Surrogate-model predictions

With surrogate HSE06, we obtain for substitutional Mg on the Si site and Sn at a site normally held by Si side by side in 4H-SiC in P63mc (remark: shallow levels aren't counted) a charge transition level (+1/0) below the conduction band minimum of 2.87 eV. Calculations on a nearest-neighbor pair of W substituting for Ga and Si at a Ga site in wurtzite GaN with ML-predicted HSE06 (remark: shallow levels aren't counted) yield a transition level above valence band (+3/+2) of 1.42 eV. Calculations on the N_O-Sc_Hf complex in monoclinic HfO2 with ML-predicted HSE06 yield a binding energy (positive if they attract) (N_O(+2) + Sc_Hf(-1) → N_O–Sc_Hf(+1)) of 0.81 eV. With ML-estimated r2SCAN, we obtain for the interstitial O atom, q = 0 in zinc-blende AlAs a migration barrier of 1.97 eV.